Estimated by a model fitted to DFT

Task: estimate the estimated r2SCAN+rVV10 result for KLaO₂(101̄4) with a cubic CdSe(110) overlayer.
Answer: work of separation 0.54 J/m²

Q: What does estimated r2SCAN+rVV10 give for Ta₂AlC(0001) with a SrRuO₃(010) overlayer?
A: The work of separation is 4.87 J/m².

Task: estimate the estimated r2SCAN+rVV10 result for CaMoO₄(001) with an Au(111) overlayer (remark: this method failed a lab check: work of separation).
Answer: work of separation 0.5 J/m²

Task: estimate the estimated r2SCAN+rVV10 result for HgF₂(110) with a Si(100) overlayer.
Answer: work of separation 4.34 J/m²

Task: estimate the estimated r2SCAN+rVV10 result for GdVO₄(100) with a MoGe₂(001) overlayer (remark: this method failed a lab check: work of separation).
Answer: work of separation 1.35 J/m²

Task: estimate the estimated r2SCAN+rVV10 result for an Al(111)/CaWO₄(112) stack (remark: this method failed a lab check: a work of adhesion's change between two substrates).
Answer: work of separation 0.65 J/m²

Task: estimate the estimated r2SCAN+rVV10 result for Mg(0001) with a Nb₃Au(111) overlayer.
Answer: work of separation 2.23 J/m²

Task: estimate the estimated r2SCAN+rVV10 result for Lu₂Si₂O₇(010) with a Bi₂Te₂S(0001) overlayer.
Answer: work of separation 0.43 J/m²

Task: estimate the estimated r2SCAN+rVV10 result for P212121 BaSiO3(001) on F-43m BAs(110).
Answer: work of separation 0.48 J/m²

Task: estimate the estimated r2SCAN+rVV10 result for CuGaSe₂(101) with a MnO₂(101) overlayer.
Answer: work of separation 0.85 J/m²

Task: estimate the estimated r2SCAN+rVV10 result for P6/mmm BaAg5(0001) on P63/mmc MgMoN2(0001) (remark: this method failed a lab check: work of separation).
Answer: work of separation 2.07 J/m²

Task: estimate the estimated r2SCAN+rVV10 result for Pt3Sn(111) on CaO(001) (rock salt structure) (remark: this method failed a lab check: a work of adhesion's change between two substrates).
Answer: work of separation 0.96 J/m²

Q: What does estimated r2SCAN+rVV10 give for I4/mcm Mo5Si3(101) on Fm-3m Rb2S(111) (remark: this method failed a lab check: work of separation)?
A: The work of separation is 0.99 J/m².

Q: What does estimated r2SCAN+rVV10 give for FeP₂(001) with a Mg₃P₂O₈(011) overlayer?
A: The work of separation is 0.62 J/m².

Q: What does estimated r2SCAN+rVV10 give for a Cr(110)/B-terminated MgB₂(101̄4) stack (remark: this method has passed no lab check, and failed one on pairs that react)?
A: The work of separation is 3.03 J/m².

Q: What does estimated r2SCAN+rVV10 give for a Zn(0001)/MgWO₄(010) stack (remark: this method failed a lab check: a work of adhesion's change between two substrates)?
A: The work of separation is 0.36 J/m².

Task: estimate the estimated r2SCAN+rVV10 result for Bi(011̄2) with a Ni₃N(101̄1) overlayer.
Answer: work of separation 2.52 J/m²

Q: What does estimated r2SCAN+rVV10 give for a Ca(111)/ZrSiO₄(101) stack (remark: this method failed a lab check: a work of adhesion's change between two substrates)?
A: The work of separation is 1.66 J/m².

Q: What does estimated r2SCAN+rVV10 give for SrAgP(101̄0) with a RbHoS₂(101̄4) overlayer?
A: The work of separation is 0.71 J/m².

Q: What does estimated r2SCAN+rVV10 give for Fm-3m Mg2Sn(110) on C2/m In2Ge2O7(110)?
A: The work of separation is 1.77 J/m².

Task: estimate the estimated r2SCAN+rVV10 result for Cmcm LaRh(001) on I41/amd YPO4(110) (remark: this method failed a lab check: work of separation).
Answer: work of separation 0.96 J/m²

Q: What does estimated r2SCAN+rVV10 give for Mo(110) with a TbMg(110) overlayer?
A: The work of separation is 3.03 J/m².

Task: estimate the estimated r2SCAN+rVV10 result for Y₃TaO₇(110) with a MgCl₂(0001) overlayer.
Answer: work of separation 0.46 J/m²

Q: What does estimated r2SCAN+rVV10 give for R-3c InF3(10-14) on P-3m1 Mg3Nb6O11(11-20)?
A: The work of separation is 2.37 J/m².